compound & space group & theory & result \\
\hline
hexagonal BaRu$_2$In$_9$ & P6/mmm, No. 191 & ML-r²SCAN & plasma frequency 2.87 eV \\
tetragonal AlTi$_4$N$_4$ & I4/m, No. 87 & ML-r²SCAN & estimated band gap 0.00 eV \\